Within ML-r2SCAN, a (01-12) slab of trigonal Cu2Au in P-3m1 is found to have a HCOO adsorption energy (r2SCAN) of -1.35 eV. Within ML-r2SCAN+rVV10, a-In12Ge37Se51 (remark: a learned potential made the glass) is found to have a ΔEf of -0.22 eV per atom. Within ML-r2SCAN+rVV10 with HSE06 band edges, Ag3PS4(110)/Ba3GeO(010) is found to have a band offset VBM(film) − VBM(substrate) of -1.87 eV. Within ML-r2SCAN+rVV10, the Ir(111)/ML SnSe junction is found to have a work of adhesion W_adh for rigid separation of 1.81 J m-2. the a-YO1.29N0.14/3C-SiC interface was studied in ML-r2SCAN with hybrid band edges (remark: a learned potential made the glass; this method failed a lab check), where its conduction band offset (insulator minus the semiconductor) equals 2.17 eV. Within ML-HSE06, monoclinic S6H14F2MoN2O4 in C2/c is found to have an estimated VBM–CBM gap of 2.84 eV. Within ML-r2SCAN, a (101) slab of tetragonal gadolinium oxytelluride in I4/mmm is found to have an E_vac − E_VBM of 3.58 eV. Within ML-HSE06, the (112) surface of BiNbO4 in I41/a (from the bulk band edges) is found to have an E_vac − E_VBM of 7.68 eV.